Approximate values from a learned model for possibly hypothetical materials (not simulated directly):

* ZnCrO3 [C2/c]: ML-r²SCAN+U static dielectric constant ε_0 22.6
* Fe3AsO6 [R3]: ML-DFT (r2SCAN) static dielectric constant ε_0 17.3
* BaCa2MgSi2O8 [P-3m1]: ML-r²SCAN0 static dielectric constant ε_0 12.6
* RbSrF3 [Pm-3m]: ML-DFT (r2SCAN) static dielectric constant ε_0 13.5
* AgBSeS [Cc]: ML-DFT (r2SCAN) static dielectric constant ε_0 9.8
* SrBe2P2 [P-3m1]: ML-DFT (r2SCAN) static dielectric constant ε_0 14.0
* Sc2Hf2O5S2 [I4/mmm]: ML-DFT (r2SCAN) static dielectric constant ε_0 15.9
* FeBaSi2O6 [C2/c]: ML-r²SCAN+U and HSE06 static dielectric constant ε_0 9.2
* FeYSeO6 [P-31c]: ML-r²SCAN+U and HSE06 static dielectric constant ε_0 15.0
* Mg3Sb6O11 [P-3m1]: ML-DFT (r2SCAN) static dielectric constant ε_0 10.3
* Sr6MnRhB6O18 [P-1]: ML-r²SCAN+U and HSE06 static dielectric constant ε_0 9.9
* ordered Mg0.5Zn0.5Mo2O4 [F-43m]: ML-PBEsol+U static dielectric constant ε_0 10.0
* CeGeO4 [I41/amd]: ML-hybrid DFT (HSE06) static dielectric constant ε_0 18.6
* MoMn3Ti2O9 [P-3]: ML-r²SCAN+U and HSE06 static dielectric constant ε_0 30.5
* W2TaBiO10 [Amm2]: ML-hybrid DFT (HSE06) static dielectric constant ε_0 57.6
* VMgBiO5 [P-31m]: ML-r²SCAN+U, with HSE06's ε∞ static dielectric constant ε_0 17.5